ML estimates for known or invented materials.

When Gd4S4Se3 (space group Amm2) is calculated with ML-DFT-r2SCAN, the cohesive energy is 5.4 eV atom⁻¹. We ran ML-r²SCAN+rVV10 on KF(100) on an YScO3(110) substrate and found that its dipole potential step across the interface is -1.8 eV. When tetragonal SrRbBrCl2 (space group P4/mmm) is calculated with ML-r²SCAN+rVV10, the in-plane (ab) hole effective mass is 2.7 m_e. We ran ML-DFT-r2SCAN on ScV2Ge2B2Ir2 (space group Pnma) and found that its ρ × λ (worst axis) is 43 ×10⁻¹⁶ Ω m².